Learned estimates of DFT results (not calculations).

ML-r2SCAN+rVV10 run on amorphous Si77Lu23 oxide (remark: a learned potential made the glass) finished: tensile modulus = 71 GPa
ML-r2SCAN+rVV10 run on a-GeTeSe (atomic ratio Ge:Te:Se = 17:44:39) (remark: a learned potential made the glass) finished: tensile modulus = 17 GPa
ML-r2SCAN+rVV10 run on a-GePTeS (atomic ratio Ge:P:Te:S = 25:39:25:11) (remark: a learned potential made the glass) finished: tensile modulus = 30 GPa
ML-r2SCAN+rVV10 run on a-InGeS (atomic ratio In:Ge:S = 59:16:25) (remark: a learned potential made the glass) finished: tensile modulus = 45 GPa
ML-r2SCAN+rVV10 run on a-Li–Si–B–O (19.9 at.% Li, 13.6 at.% Si, 11.8 at.% B and 54.8 at.% O) (remark: a learned potential made the glass) finished: tensile modulus = 61 GPa
ML-r2SCAN+rVV10 run on amorphous Ba63Al20Zr17 oxide (remark: a learned potential made the glass) finished: tensile modulus = 53 GPa
ML-r2SCAN+rVV10 run on a-Al–La–Si–O (16.1 at.% Al, 14.2 at.% La, 8.1 at.% Si and 61.6 at.% O) (remark: a learned potential made the glass) finished: tensile modulus = 90 GPa
ML-r2SCAN+rVV10 run on a-Al–Y–Hf–O–N (15.1 at.% Al, 13.8 at.% Y, 13 at.% Hf, 35.4 at.% O and 22.6 at.% N) (remark: a learned potential made the glass) finished: tensile modulus = 138 GPa
ML-r2SCAN+rVV10 run on amorphous Si75Ge19Al6 oxynitride with 60% N (remark: a learned potential made the glass) finished: tensile modulus = 169 GPa
ML-r2SCAN+rVV10 run on a-SnGeSe (atomic ratio Sn:Ge:Se = 18:36:46) (remark: a learned potential made the glass) finished: tensile modulus = 32 GPa
ML-r2SCAN+rVV10 run on amorphous Al39Y31Ti16Hf14 oxide (remark: a learned potential made the glass) finished: tensile modulus = 131 GPa
ML-r2SCAN+rVV10 run on amorphous N66Zr34 oxide (remark: a learned potential made the glass) finished: tensile modulus = 55 GPa
ML-r2SCAN+rVV10 run on a-Ga–Al–Zr–O (26.2 at.% Ga, 8.6 at.% Al, 4.3 at.% Zr and 60.9 at.% O) (remark: a learned potential made the glass) finished: tensile modulus = 125 GPa
ML-r2SCAN+rVV10 run on amorphous Sn41Ga34P19In6 oxide (remark: a learned potential made the glass) finished: tensile modulus = 102 GPa
ML-r2SCAN+rVV10 run on a-Si–La–P–O (20.5 at.% Si, 7.4 at.% La, 5.7 at.% P and 66.4 at.% O) (remark: a learned potential made the glass) finished: tensile modulus = 61 GPa
ML-r2SCAN+rVV10 run on a-SbTeSe (atomic ratio Sb:Te:Se = 31:41:28) (remark: a learned potential made the glass) finished: tensile modulus = 20 GPa